# Output of a DFT surrogate for known or invented materials (not first-principles results)

[ML-r2SCAN shifted to the HSE06 gap] monoclinic Bi₅O₇(NO₃) [P2₁/c]: static refractive index n(0) = 2.16
[ML-r2SCAN shifted to the HSE06 gap] Cu5As5Pd5Se9S6 [Cc]: static refractive index n(0) = 3.85
[ML-r2SCAN+U+rVV10 shifted to the HSE06 gap] monoclinic MoInCl₆ [C2]: static refractive index n(0) = 1.97
[ML-r2SCAN+U+rVV10 shifted to the HSE06 gap] monoclinic TlNaCdBr₄ [P2₁]: static refractive index n(0) = 1.91
[ML-r2SCAN shifted to the HSE06 gap] Ag5BiS4 [Immm]: static refractive index n(0) = 3.21
[ML-r2SCAN+rVV10 shifted to the HSE06 gap] orthorhombic Rb₂MgSiSe₄ [Pmn2₁]: static refractive index n(0) = 2.07
[ML-r2SCAN shifted to the HSE06 gap] monoclinic NaMgBeH₅ [C2/c]: static refractive index n(0) = 1.73
[ML-r2SCAN+rVV10 shifted to the HSE06 gap] triclinic B₂₈H₄₀N₂ [P-1]: static refractive index n(0) = 1.74